Machine-learning estimates, not calculations

With ML-estimated HSE06, we obtain for a nearest-neighbor pair of As substituting for Si and Al replacing a C atom in 4H-SiC (remark: shallow levels aren't counted) a ε(+1/0) − E_V of 0.91 eV. Calculations on the Nb_Hf-Li_i complex in monoclinic HfO2 with ML-predicted HSE06 (remark: shallow levels aren't counted) yield a transition level for 0/-1 relative to the VBM of 5.6 eV. With ML-estimated HSE06, we obtain for a complex of the Ta_Al substitutional defect and Y at a site normally held by Al at nearest-neighbour separation in theta-Al2O3 a binding energy for all-neutral constituents of 0.37 eV.